Machine-learning estimates, not calculations

{"compound": "ScTaO4 (11-1) (P2/c)/YN (100) (Fm-3m) interface", "method": "ML-r²SCAN+rVV10", "work of separation [J/m²]": 1.4}
{"compound": "Mo3Te4 (10-11) (R-3)/ThRh3 (111) (Pm-3m) interface", "method": "ML-r²SCAN+rVV10", "work of separation [J/m²]": 1.9}
{"compound": "Lu (0001) (P63/mmc)/HfMo2 (111) (Fd-3m) interface", "method": "ML-r²SCAN+rVV10", "work of separation [J/m²]": 4}
{"compound": "MnAs (10-10) (P63/mmc)/GdNbO4 (110) (C2/c) interface", "method": "ML-r²SCAN+rVV10", "remark": "this method failed a lab check: work of separation", "work of separation [J/m²]": 0.6}